# Surrogate-model predictions for possibly hypothetical materials (not calculations)

orthorhombic BaCuScS3 [No. 63], Zr incorporated on the Sc sublattice, in the growth limit that most favours this defect by ML-r2SCAN with HSE06 band edges (remark: further charges may be stable) → defect formation enthalpy with the Fermi energy at midgap -0.22 eV
tetragonal Sr3Ga2O6 [No. 139], Ag incorporated on the Ga sublattice, in the growth limit that most favours this defect by ML-r2SCAN with HSE06 band edges (remark: further charges may be stable) → defect formation enthalpy with the Fermi energy at midgap 1.39 eV
rhombohedral WNBr [No. 166], Br self-interstitial, in the growth limit that most favours this defect by ML-r2SCAN+rVV10 with HSE06 band edges (remark: further charges may be stable) → defect formation enthalpy with the Fermi energy at midgap 5.02 eV
CaGa2P2 [P63/mmc], O on Ga's site, in the growth that favours it most by ML-r2SCAN+rVV10 with HSE06 band edges (remark: further charges may be stable) → defect formation enthalpy with the Fermi energy at midgap 2.22 eV
BiAlWO6 [P31c], Cl on O's site by an ML model of the study of a defect (r2SCAN, against HSE06's band edges) (remark: further charges may be stable) → energy of formation of the defect with the Fermi energy at the gap centre, in the growth limit that favours it 1.16 eV
Zn2SiO4-IV, Cu incorporated on the Zn sublattice by an ML model of the study of a defect (r2SCAN, against HSE06's band edges) (remark: further charges may be stable) → energy of formation of the defect with the Fermi energy at the gap centre, in the growth limit that favours it 0.55 eV
orthorhombic Sr2Al2O5 [No. 46], N incorporated on the O sublattice, in the growth limit that most favours this defect by ML-r2SCAN with HSE06 band edges (remark: further charges may be stable) → defect formation enthalpy with the Fermi energy at midgap 1.62 eV
cubic Y3Sb5O12 [No. 217], Sb monovacancy, in the growth limit that most favours this defect by ML-r2SCAN with HSE06 band edges (remark: further charges may be stable) → defect formation enthalpy with the Fermi energy at midgap 2.64 eV
Sr4As2O [I4/mmm], interstitial H, in the growth that favours it most by ML-r2SCAN+rVV10 with HSE06 band edges (remark: further charges may be stable) → defect formation enthalpy with the Fermi energy at midgap 1.07 eV
tetragonal LaCdAsO [No. 129], La self-interstitial, in the growth limit that most favours this defect by ML-r2SCAN with HSE06 band edges (remark: further charges may be stable) → defect formation enthalpy with the Fermi energy at midgap 5.04 eV
trigonal La2O3 [No. 164], Co in an interstitial position by an ML model of the study of a defect (r2SCAN, against HSE06's band edges) (remark: further charges may be stable) → energy of formation of the defect with the Fermi energy at the gap centre, in the growth limit that favours it 2.60 eV
orthorhombic CuGaTeS [No. 24], Fe incorporated on the Ga sublattice by an ML model of the study of a defect (r2SCAN, against HSE06's band edges) (remark: further charges may be stable) → energy of formation of the defect with the Fermi energy at the gap centre, in the growth limit that favours it 0.18 eV